Compound  Space group  Method  K$_0$ [GPa]
Ba$_7$Sr$_4$Cu$_2$Si$_4$S$_{14}$  P$\bar{3}$m1, no. 164  ML-r²SCAN+rVV10  53
Ga$_4$AuRhY$_2$  I$\bar{4}$m2, no. 119  ML-r²SCAN  103
MnTiP  Pnma, no. 62  ML-r²SCAN  169
Np$_2$AsCl$_{13}$  P2$_1$/m, no. 11  ML-r²SCAN+rVV10  13.2